Every entry in this file is a machine-learned estimate of what the listed functional would return, not a calculated or measured result. Some random noise has been added.

The surrogate r²SCAN prediction for the segregation energy of Zn occupying one Si site at the SiGe(100) face beneath a layer of Re (hcp) (remark: an idealized interface) is -0.9 eV.
System: the W(110)/Hf-terminated SrHfO3(101) junction incorporating Cl at a dose of 1.2e15 cm^-2 (remark: this method failed a lab check: a work of adhesion's change between two substrates); functional: surrogate r2SCAN+rVV10; work of separation after relaxation: 0.7 J/m^2.
As for W(110) bonded to TiSi-terminated Ti5Si3(10-11) with 1.3e15 atoms/cm² of O in between (remark: this method has passed no lab check, and failed one on pairs that react), the relaxed separation work (lower of the values for leaving the impurity on the film or on the substrate) with surrogate r2SCAN+rVV10 comes out at 1.1 J/m^2.
The surrogate r2SCAN+rVV10 value of the work of separation for a film of Au(111) on SnO2(110) with Mg at an areal density of 3.5 nm^-2 at the interface (remark: this method failed a lab check: a work of adhesion's change between two substrates) is about 1.7 J/m^2.
Q: What is the surrogate HSE06 binding energy of the complex (energy cost of separating the pair) for neutral pair from neutral constituents for a complex of Ta in an interstitial position and Hf in an interstitial position in zinc blende ZnSe? A: 1.88 eV.
